Surrogate-model predictions for known or invented materials

H8RuC9NF7 (Pmn2_1, #31) was studied in ML-r²SCAN+rVV10, where its estimated minimum direct band gap equals 2.45 eV. Within ML-r²SCAN+U, BaAl2Te4MoO15 (P3) is found to have an estimated minimum direct band gap of 2.87 eV. K2ZnSiO4 (Pmn2_1, #31) was studied in ML-r²SCAN+U, where its estimated minimum direct band gap equals 3.91 eV. Within ML-r²SCAN+rVV10, GaO(NO3) (Pcca, #54) is found to have an estimated minimum direct band gap of 3.53 eV. Within ML-r²SCAN+rVV10, CsTlF4 (I4_1/amd, #141) is found to have an estimated minimum direct band gap of 3.38 eV. Within ML-HSE06, SiIF2 (P2_1/c, #14) is found to have an estimated minimum direct band gap of 4.69 eV. Within ML-r²SCAN+rVV10, KRbNa2Mo2O8 (P-1, #2) is found to have an estimated minimum direct band gap of 4.96 eV. Within ML-HSE06, Li2CdGeTe2Se2 (C2) is found to have an estimated minimum direct band gap of 2.01 eV.